ML-r2SCAN predicts that Hg19GaSc3Rb5 [Pm-3m] has an average linear thermal expansion coefficient at 300 K of 26 ppm/°C.